ML-r2SCAN+rVV10 with HSE06 band edges predicts that O incorporated on the Sb sublattice in K₂AgSb (space group Cmcm) (growth conditions giving the lowest defect formation energy) (remark: further charges may be stable) has a formation energy (EF = Eg/2) of 2.16 eV.
ML-DFT-r2SCAN gives the a-Al₂O₃/Ir₃Sc interface, interfacial oxygen 7 nm⁻² (remark: a learned potential made the glass; this method failed a lab check) an eWF of 5.04 eV.
ML-r2SCAN+rVV10 with HSE06 band edges gives Ca₄Sb₂O(001) on top of As₂SO₆(001) a valence band offset ΔEv (positive if lower in the substrate) of 4.22 eV.
ML-DFT-r2SCAN predicts that amorphous Al74Y16P10 oxide (remark: a learned potential made the glass) has a static relative permittivity εr of 9.2.
ML-DFT-r2SCAN predicts that strontium hexafluorotitanate (space group R3̄) has a mh* of 15.0 mₑ.
ML-r2SCAN+rVV10 with HSE06 band edges predicts that P213 CoSi(110) on Pnna GeAsSe(001), fit 2 (remark: this method failed a lab check) has a ΦBn of 0.96 eV.
ML-DFT-r2SCAN gives the Fe_Al + Al_Fe antisite pair in Fe₂Al₄O₉ (space group Pbam) (charge: 0) an energy required to interchange two atoms on nearby lattice sites of 0.52 eV.
ML-r2SCAN+rVV10 gives a neutral Se vacancy defect in Na₃Se₄ (space group C2) (Se-rich) a ΔEf of 0.46 eV.
ML-DFT-PBEsol predicts that Y₂GeS (space group P6/mmm) has a shear modulus of 48.5 GPa.
ML-r2SCAN+U gives Bi₂FeNb₃O₁₂ (space group Pc) a mh* of 4.9 mₑ.
ML-r2SCAN+rVV10 with HSE06 band edges predicts that BeTe(110) on top of hexagonal MoTe₂(0001) has a valence band offset ΔEv (positive if lower in the substrate) of -0.44 eV.
ML-DFT-HSE06 gives Zn₈Ga₁₆O₃₁ (space group Cm) a predicted bandgap energy of 2.60 eV.
ML-PBE0 predicts that an O vacancy defect in SrRh(PO₄)₂ (space group C2/m) (remark: further charges may be stable) has a (1+/0) defect level above the top of the valence band of 1.50 eV.
ML-r2SCAN+rVV10 with HSE06 band edges predicts that a film of rock-salt NbN(100) on Bi₂O₂Se(112) (remark: this method failed a lab check) has a ΦBn of -0.64 eV.
ML-DFT-r2SCAN predicts that ScNiSi₂ (space group P2₁/m) has a compression modulus of 136 GPa.
ML-DFT-r2SCAN gives LiSc2Ag8Au4 (space group P3121) a shear modulus of 29.0 GPa.
ML-r2SCAN+rVV10 gives the (010) surface of BaCaMgSe₃ (space group Cmcm) a surface energy per unit area of 0.63 J m⁻².
ML-DFT-r2SCAN predicts that Rb₄ZnU₃N₈ (space group R3̄m) has a mh* of 1.53 mₑ.
ML-DFT-r2SCAN gives the (100) surface of CoRh₅Al₄ (space group P4/mmm) a surface energy per unit area of 2.48 J m⁻².
ML-DFT-HSE06 predicts that Zr₄Ta₃Al₂CdN₁₃ (space group R3̄m) has a predicted bandgap energy of 1.14 eV.
ML-r2SCAN+rVV10 gives PtSnSe₄ (space group C2/m) a shear modulus of 25.3 GPa.
ML-r2SCAN+rVV10 gives BaSr₆Ca₂F₁₈ (space group P1̄) a predicted bandgap energy of 7.40 eV.
ML-DFT-r2SCAN predicts that the (103) surface of Sc₅Rh₄Ag (space group P4/mmm) has a surface energy per unit area of 1.68 J m⁻².
ML-DFT-r2SCAN gives Rb₂KF₃ (space group C2/c) a formation energy per atom of -2.87 eV per atom.
ML-r2SCAN+rVV10 gives amorphous 82.4SiO₂·7K₂O·10.7MgO (remark: a learned potential made the glass) an energy of formation of -2.93 eV per atom.
ML-r2SCAN+rVV10 gives Fd-3m HfMo2(100) on I4/mcm CoSn2(101) (remark: this method failed a lab check) a work of separation per unit area of 3.47 J m⁻².
ML-r2SCAN+rVV10 predicts that Th₈Co₅SiAs₆Au₂ (space group P6̄2m) has a predicted bandgap energy of 0.00 eV.
ML-r2SCAN+rVV10 predicts that monolayer WSi2N4 on Td-WTe2 has an unrelaxed interfacial cleavage energy of 0.27 J m⁻².
ML-HSE06 + spin-orbit coupling predicts that GaAs0.25Sb0.75/In0.3125Al0.6875As0.75Sb0.25 on GaSb(110) (remark: this method failed a lab check) has a valence band offset ΔEv (positive if lower in the second layer) of 0.52 eV.
ML-DFT-r2SCAN predicts that La2SbAu (space group Pmmn) has a compression modulus of 62 GPa.
ML-r2SCAN+rVV10 predicts that a film of ZrH₂(101) on CsCl(110) (remark: this method failed a lab check) has a work of separation per unit area of 0.37 J m⁻².
ML-DFT-HSE06 gives Y₆SiGeN₄ (space group I4/mcm) a predicted bandgap energy of 0.00 eV.